Properties predicted by machine learning (not simulated directly)

## InxGa1−xN (x = 0.25)/AlxGa1−xN (x = 0.3125) heterojunction grown on AlN(10−10)
ML-HSE06+SOC results
remark: this method failed a lab check
electron barrier from the first layer into the second: 1.0 eV